Surrogate-model predictions for materials that may not exist:

Task: estimate the ML-r2SCAN result for KRbSmBi2BO7 (C2) (remark: 4f levels left out).
Answer: predicted gap slope with log volume 1.5 eV